Estimated by a model fitted to DFT

Q: What does ML-estimated r²SCAN+rVV10 give for zinc aluminate (110) [Fd$\bar{3}$m] on VFeSb(110) [F$\bar{4}$3m]?
A: The work of interfacial separation is 2.07 J m⁻².